Estimates, from a fitted model

ML-estimated characteristic Debye temperature [K]:
GdIr2Si 273
strontium lanthanum nickel selenide (SrLaNiSe4) 227
Nb3ZrO6 477
LaGa13 intermetallic [Fm-3c] 287
Nb3Co intermetallic [Pnma] 394
Hf5Pb3 intermetallic 181
strontium gadolinium niobium oxide (Sr2GdNbO6) 427
lutetium iron nickel silicide (LuFe1.72Ni0.28Si2) 417
KOs2P2 248
europium manganese arsenide (EuMnAs2) 239
Sb7P3 223
Nb2MoW intermetallic 333
PrSb12Si4 [Im-3] 230
Ba2Na2O7Te2 258
AlP3Pd 415
terbium cadmium nickel antimonide (TbCdNi2Sb2) 265
Mn2NSiYbZn 370
Dy0.0692Ho0.0077Fe0.4077Ga0.5154 377
strontium copper nickel oxide (Sr2Cu0.98Ni0.02O3) 439
NiSn4 232
scandium cobalt sulfide (Sc15Co2S15) 456
PbSiZr 292
CeCu4Ni 296
potassium sodium zinc selenide (K6Na12Zn4Se13) 221